These notes report only estimates from a machine-learned model of what the named methods would give, not calculations or measurements. Some random noise has been added.

The estimated HSE06 result for the neutral complex binding energy of Cr at a site normally held by Ge immediately neighbouring an extra Au atom between lattice sites in SiGe, ordered as zinc blende (the real alloy is random) is about 1.4 eV.
In this work, the work of separation for Ru-ended RuSi(111) (caesium chloride structure) covered first with 2.9 B atoms per square nanometre and then with CuAu(101) (remark: not checked against measurements) at the estimated r2SCAN level is 2.22 J/m².
Result for a single F interstitial and a single Re atom replacing Si side by side in SiGe (remark: all defects neutral), estimated HSE06 level, defect-pair binding energy: 1.2 eV.
Result for In0.5Ga0.5As, with In and Ga in alternate (001) planes (the real alloy is mostly random) containing Be occupying one Ga site and the Cu interstitial as nearest neighbours, estimated HSE06 level, pairing energy (isolated neutral defects minus neutral pair, positive if bound): about 1.33 eV.
The estimated r2SCAN+rVV10 data give the work of separation (relaxed separated slabs minus the joined interface, per unit area, with the impurity on its preferred side) for an interface holding 6.7 Ti atoms per square nanometre between Ru(0001) and B-ended HfB2(0001) (aluminium diboride structure) (remark: this method has passed no lab check, and failed one on pairs that react) as 4.41 J/m2.
Estimated HSE06 puts the pair dissociation energy (energy needed to split the neutral pair into isolated neutral defects) for Bi occupying one O site and an extra Pd atom between lattice sites side by side in bixbyite Sc2O3 at about 4.1 eV.
Using estimated r2SCAN+rVV10, we find that the separation energy per unit area (after relaxation, impurity kept on the side that minimizes the energy) for CoAl(110) in contact with ZrSi(111) (FeB structure) across an interface containing 6.0 atoms/nm² of C (remark: this method has passed no lab check, and failed one on pairs that react) is about 3.46 J/m².
